According to ML-r2SCAN+rVV10, an Al(001) coating on bismite-structured Bi₂O₃(010) (remark: this method failed a lab check) has a work of separation of 1.27 J/m².
At the ML-r2SCAN+rVV10 level, a Mo(110) coating on orthorhombic perovskite-structured LaScO₃(001) (remark: this method failed a lab check) shows a work of separation of 2.01 J/m².
According to ML-r2SCAN+rVV10, a Fe(110) coating on CuAl2-structured Ta₂Si(101) (remark: this method failed a lab check) has a work of separation of 4.51 J/m².
At the ML-r2SCAN+rVV10 level, a Ru(0001) coating on FeB-structured HfSi(111) (remark: this method failed a lab check) shows a work of separation of 4.48 J/m².
At the ML-r2SCAN+rVV10 level, a Sb(0001) coating on ζ-Fe2N-structured V₂C(110) (remark: this method failed a lab check) shows a work of separation of 2.35 J/m².
According to ML-r2SCAN+rVV10, Cu(111) on VC(001) (rock salt structure) (remark: this method failed a lab check) has a work of separation of 2.41 J/m².
According to ML-r2SCAN+rVV10, a Cu(001) coating on MnP-structured IrSi(010) (remark: this method failed a lab check) has a work of separation of 3.49 J/m².
According to ML-r2SCAN+rVV10, an Ag(001) coating on ThH2-structured Pt₂Si(101) (remark: this method failed a lab check) has a work of separation of 2.27 J/m².